Calculated results with some random noise added

β-trisilicon tetranitride, V_N-P_Si
functional: approximate HSE06
remark: P_Si–v_N can rearrange into a lower defect
transition level above valence band (+2/0): 1.75 eV

cubic diindium trioxide, Si_In-Hf_In
functional: approximate HSE06
binding energy (positive if they attract) (Hf_In(+1) + Si_In(+1) → Hf_In–Si_In(+2)): -0.11 eV

baddeleyite-type hafnium(IV) oxide, H_i-Al_Hf
functional: approximate HSE06
transition level above valence band (+1/0): -0.17 eV

3C-SiC [F-43m], N on C's site next to O on C's site
functional: approximate HSE06
binding energy (positive if they attract) (N_C(+1) + O_C(+1) → N_C–O_C(+2)): -0.49 eV

zincblende SiGe, V_Si-Sb_Si, ordered mixed crystal
functional: approximate HSE06
remark: Sb_Si–v_Si(-1) can rearrange into a lower defect; Sb_Si–v_Si can rearrange into a lower defect
binding energy (positive if they attract) (Sb_Si(+1) + v_Si(-2) → Sb_Si–v_Si(-1)): 0.38 eV

zincite (zinc monoxide), V_O-Si_Zn
functional: approximate HSE06
remark: Si_Zn–v_O(+4) may not be converged
binding energy (positive if they attract) (Fermi level at mid-gap): -1.73 eV

monoclinic ZrO2 [P21/c], Cl on O's site next to Mg on Zr's site
functional: approximate HSE06
binding energy (positive if they attract) (between neutral defects): 4.48 eV

diamond-cubic elemental silicon, interstitial Ru (Ru_i) diffusion, q = 0, unpaired electrons: 2
functional: approximate r2SCAN
remark: By the program's test, r2SCAN's top is a crossing of two electronic states, and not a smooth saddle
migration barrier (in all three dimensions): 0.86 eV

α-quartz SiO2 [P3221], Mg on Si's site next to interstitial Li
functional: approximate HSE06
remark: the host may rearrange around Mg_Si–Li_i(+2); the host may rearrange around Mg_Si(+1); a lower state of Mg_Si(+1) may be missing
binding energy (positive if they attract) (Fermi level at the valence band's top): 0.3 eV

hexagonal lanthanum sesquioxide, N_O-Ge_La
functional: approximate HSE06
binding energy (positive if they attract) (Ge_La(+1) + N_O(-1) → Ge_La–N_O(0)): 1.12 eV

rhombohedral lanthanum aluminium oxide [R-3c], N_O-Mg_Al
functional: approximate HSE06
binding energy (positive if they attract) (Mg_Al(-1) + N_O(0) → Mg_Al–N_O(-1)): -0.38 eV

C [Fd-3m], Mg on C's site next to O on C's site
functional: approximate HSE06
binding energy (positive if they attract) (between neutral defects): 5.52 eV

θ-aluminum(III) oxide [C2/m], V_O-Hf_Al
functional: approximate HSE06
binding energy (positive if they attract) (between neutral defects): 0.87 eV

hafnium zirconate (HfZrO4) [Pc], Y_Zr-N_O, ordered mixed crystal
functional: approximate HSE06
binding energy (positive if they attract) (N_O(+4) + Y_Zr(-1) → N_O–Y_Zr(+3)): 0.67 eV

zincblende indium monophosphide [F-43m], C_P-Be_In
functional: approximate HSE06
transition level below conduction band (-1/-2): 0.82 eV

zircon-type hafnium(IV) silicate, Ti_Hf-Al_Si
functional: approximate HSE06
binding energy (positive if they attract) (Al_Si(0) + Ti_Hf(0) → Al_Si–Ti_Hf(0)): 0.55 eV

wurtzite beryllium monoxide, interstitial P (P_i) diffusion, q = +5
functional: approximate r2SCAN
remark: In r2SCAN another form that isn't compact lies up to 0.1 eV below the one that the barrier counts from
migration barrier (within the (0 0 1) plane): 3.54 eV

zincblende gallium monoarsenide, Ga_As-C_As
functional: approximate HSE06
transition level above valence band (-1/-2): 1.19 eV

wurtzite gallium mononitride [P63mc], Sn_Ga-Si_Ga
functional: approximate HSE06
binding energy (positive if they attract) (Si_Ga(+1) + Sn_Ga(+1) → Si_Ga–Sn_Ga(+2)): -0.15 eV